Surrogate-model predictions

fcc Au(110)/rhombohedral Sr2NI(0001)
functional: estimated r2SCAN+rVV10
remark: this method failed a lab check: work of separation
work of separation: 0.4 J/m²

Cmcm ScGe2(010) on R-3m NaTmS2(0001)
functional: estimated r2SCAN+rVV10
remark: this method failed a lab check: work of separation
work of separation: 0.9 J/m²